Formula; Space group; Functional; Remark; Glass limit of κ_lat [W m-1 K-1]
Rh2Cu; P-3m1, no. 164; ML-DFT-r2SCAN; probably metallic, and in good metals electrons carry most of the heat; 1.2
Y2OSeF2; R-3m, no. 166; ML-DFT-r2SCAN; -; 1.1
Cu2Ni3W; P21/m, no. 11; ML-DFT-r2SCAN; probably metallic, and in good metals electrons carry most of the heat; 1.2
Au9PdLa7Sr3; Amm2, no. 38; ML-DFT-r2SCAN; probably metallic, and in good metals electrons carry most of the heat; 0.34
RaRuO3; P21/m; ML-DFT-r2SCAN; -; 0.72
In4Pd2Y5; Pbam, no. 55; ML-DFT-r2SCAN; probably metallic, and in good metals electrons carry most of the heat; 0.59
Ga8Cd8LaAc3; P-6c2, no. 188; ML-DFT-r2SCAN; probably metallic, and in good metals electrons carry most of the heat; 0.54
Zr4Pt2N; P63/mmc; ML-r2SCAN+rVV10; probably metallic, and in good metals electrons carry most of the heat; 0.83
Ti4Mn3ZrO12; Im-3, no. 204; ML-r2SCAN+U; -; 2.0
Zn4Au2Cu; R-3m, no. 166; ML-DFT-r2SCAN; probably metallic, and in good metals electrons carry most of the heat; 0.53
Y4GaCBi; Cmcm, no. 63; ML-DFT-r2SCAN; probably metallic, and in good metals electrons carry most of the heat; 0.64
BiSrAu; Pnma, no. 62; ML-r2SCAN+rVV10; probably metallic, and in good metals electrons carry most of the heat; 0.37